Surrogate-model predictions

At the surrogate HSE06 level, a complex of a Be atom occupying a Ga site and Si substituting for N in wurtzite GaN (space group P63mc) (remark: shallow levels aren't counted) shows a +6/+4 level relative to the VBM of 0.14 eV. According to ML-HSE06, Hf on O's site next to Zr on Hf's site in monoclinic HfO2 (remark: shallow levels aren't counted) has a transition level above valence band (0/-1) of 4.67 eV. According to estimated HSE06, one Ti atom in place of a host Zr atom next to Zn substituting for Zr in monoclinic ZrO2 (remark: shallow levels aren't counted) has a position of the +1/0 level above the VBM of 0.53 eV. At the ML-estimated HSE06 level, chlorine substituting for carbon paired with lutetium at a carbon site in 4H-SiC (remark: shallow levels aren't counted) shows a thermodynamic charge transition level (+4/+3) from the valence band of 0.47 eV. At the surrogate HSE06 level, an As_Ga substitution next to magnesium replacing a gallium atom in β-Ga2O3 (remark: shallow levels aren't counted) shows a +1/-1 level relative to the VBM of 3.33 eV. According to estimated HSE06, C at a site normally held by Al and substitutional Te on the O site on neighbouring sites in alpha-Al2O3 (space group R-3c) (remark: shallow levels aren't counted) has a E(-2/-3) − E_VBM of 6.24 eV.